Machine-learning estimates, not calculations

Q: What does ML-predicted HSE06 give for As on O's site next to C on Ga's site in beta-Ga2O3 in C2/m?
A: The stabilization energy of the pair in As_O(-1) + C_Ga(+1) → As_O–C_Ga(0) is 2.23 eV.

Q: What does ML-estimated HSE06 give for a single Be atom replacing Ti and a single Ti vacancy on neighbouring sites in rutile TiO2?
A: The pair binding energy (Be_Ti(0) + v_Ti(0) → Be_Ti–v_Ti(0)) is 0.87 eV.